| crystal | symmetry | case | functional | remark | result |
|---|---|---|---|---|---|
| (110)-oriented RbZn6Sn2As4P3 surface | P-1 | - | ML-r2SCAN+rVV10 | - | surface energy 0.65 J m-2 |
| Na2GdCl5 | Pnma | - | ML-r2SCAN meta-GGA | - | electron effective mass 31 m_0 |
| Ir | Fm-3m | dilute La impurity | ML-r2SCAN meta-GGA | - | solution energy E_sol (elemental solute reference) 1.77 eV |
| YFeO3 | C2/c | (11-1) surface | ML-r2SCAN meta-GGA | - | ionization potential 5.29 eV |
| C10H8MnBr2O2S2 | P21/c | - | ML-r2SCAN+rVV10 | - | electron effective mass 6.8 m_0 |
| cubic LuRh2(110) on top of cubic SrSe(100) | - | - | ML-r2SCAN+rVV10 | this method failed a lab check | interfacial work of separation 1.39 J m-2 |
| PdSi4P4 | P1 | - | ML-r2SCAN meta-GGA | without LO-TO splitting | highest-frequency Γ mode without LO–TO splitting 505 cm⁻¹ |
| La8Hf4Ga3Ni2 | P-62c | (0001) surface | ML-r2SCAN meta-GGA | - | surface energy 0.99 J m-2 |